## amorphous hafnium zirconium silicon oxide (Zr/(Hf+Zr+Si) = 0.36, Si/(Hf+Zr+Si) = 0.04)
ML-r2SCAN+rVV10 results
remark: a learned potential made the glass
density (d): 7.79 g cm⁻³

## a-Co–Ni–Si (18 at.% Co, 8 at.% Ni and 74 at.% Si)
ML-r2SCAN results
remark: a learned potential made the glass
density (d): 4.63 g cm⁻³

## a-Ge–Sb–Te–Se (15 at.% Ge, 26 at.% Sb, 9 at.% Te and 50 at.% Se)
ML-r2SCAN+rVV10 results
remark: a learned potential made the glass
density (d): 5.01 g cm⁻³

## Fe–Zr–B–P metallic glass (38 at.% Fe, 38 at.% Zr, 16 at.% B and 8 at.% P)
ML-r2SCAN results
remark: a learned potential made the glass
density (d): 6.64 g cm⁻³

## a-Si-Ge-O-N (cation ratio Si:Ge = 82:18, N/(N+O) = 0.14)
ML-r2SCAN+rVV10 results
remark: a learned potential made the glass
density (d): 2.66 g cm⁻³

## a-Hf-Si-Ta-O-N (cation ratio Hf:Si:Ta = 48:33:19, N/(N+O) = 0.2)
ML-r2SCAN+rVV10 results
remark: a learned potential made the glass
density (d): 7.14 g cm⁻³

## a-Zr-Al-Hf-Y-O-N (cation ratio Zr:Al:Hf:Y = 53:23:14:10, N/(N+O) = 0.45)
ML-r2SCAN+rVV10 results
remark: a learned potential made the glass
density (d): 5.75 g cm⁻³

## a-SrTaO$_{x}$ (Sr:Ta = 63:37)
ML-r2SCAN+rVV10 results
remark: a learned potential made the glass
density (d): 5.90 g cm⁻³

## a-HfBO$_{x}$ (Hf:B = 69:31)
ML-r2SCAN+rVV10 results
remark: a learned potential made the glass
density (d): 7.63 g cm⁻³

## amorphous La63Nb26Hf11 oxide
ML-r2SCAN+rVV10 results
remark: a learned potential made the glass
density (d): 6.22 g cm⁻³

## amorphous Al53La24Nb23 oxide
ML-r2SCAN+rVV10 results
remark: a learned potential made the glass
density (d): 4.53 g cm⁻³

## a-B-Si-Sc-O-N (cation ratio B:Si:Sc = 89:8:3, N/(N+O) = 0.45)
ML-r2SCAN+rVV10 results
remark: a learned potential made the glass
density (d): 2.12 g cm⁻³